# Predictions of a model fitted to DFT for known or invented materials (not calculations)

Q: What does ML-DFT (r2SCAN) give for Na15Ca6Zn4Au5O30 [C2/m]?
A: The hole effective mass is 5 m0.

Q: What does ML-DFT (r2SCAN) give for BaTa2N4 [Cmcm]?
A: The hole effective mass is 1.0 m0.

Q: What does ML-r²SCAN+U give for HfMnO6Pb2 [P-3m1]?
A: The hole effective mass is 1.4 m0.

Q: What does ML-r²SCAN+rVV10, without spin-orbit coupling, averaged at 300 K, over all directions give for HfSSe [P3m1]?
A: The average hole effective mass is 0.5 m0.

Q: What does ML-DFT (r2SCAN) give for Al10Si2O19 [C2]?
A: The hole effective mass is 9 m0.

Task: estimate the ML-DFT (r2SCAN) result for Ga3N5Sr3 [C2/c].
Answer: hole effective mass 1.6 m0

Q: What does ML-DFT (r2SCAN) give for C3LuN6Sc [P3]?
A: The hole effective mass is 2.2 m0.

Task: estimate the ML-r²SCAN+rVV10 result for F6HfMg [P2/c].
Answer: hole effective mass 9 m0

Q: What does ML-r²SCAN+rVV10 give for Rb3Te6Tl2U [C2/m]?
A: The hole effective mass is 1.3 m0.

Task: estimate the ML-r²SCAN+rVV10 result for germanium ditelluride (GeTe2) [P21/c].
Answer: hole effective mass 0.9 m0

Q: What does ML-r²SCAN+rVV10 give for Al10MgO16 [R3m]?
A: The hole effective mass is 5 m0.

Task: estimate the ML-r²SCAN+rVV10 result for AlBr10IrRb2Tl [P312].
Answer: hole effective mass 7 m0